Crystal  Space group  Functional  Bulk modulus K [GPa]
Bi<sub>2</sub>Mn<sub>3</sub>O<sub>9</sub>  #165  ML-r2SCAN  161